Estimates, from a fitted model

# ML-estimated bulk modulus [GPa]; ML-estimated thermal conductivity λ [W m⁻¹ K⁻¹]; ML-estimated melting point [K]
Zn0.88Mn0.12Se is 63 4.23 1527
Na2FeH2Cl5O is 20.7 1.29 532
ClN3 is 7.1 2.60 230
Gd2S2O7 is 88 3.28 1379
MnBa2Se4 is 39.3 0.71 1327
BiI2.7F0.3 is 14.1 0.378 649
orthorhombic CSi2 [Pmmn] is 159 71 1886
ScLi3 [I4/mcm] is 19.5 33.9 576
Dy1.96Tb0.04Ge5Rh3 is 133 7.0 1640
B2RuO5 is 177 14.8 1476
Y2GeSe is 71 8.3 2327
Ti0.92W0.08 is 111 11.9 1691
ordered GeSe0.2S0.8 is 38.0 1.43 874
Sr3ZnGeN4 is 91 2.05 1648
RbBi is 14.9 0.86 823
orthorhombic K2BeGe [Cmcm] is 20.3 2.49 967
Ti2HfN is 160 29.9 2141
Ta0.92Ti0.08 [Im-3m] is 190 34.3 2933
NaY(GeO3)2 is 90 3.56 1587
Nd2Ge2O7 is 133 2.21 1739
PbS0.25Se0.75 is 52 1.44 1309
Mo0.92Cr0.08C0.994 is 343 45.4 2738
BiSb is 37.0 10.5 687
NdZnAsO0.89F0.11 is 84 2.67 1833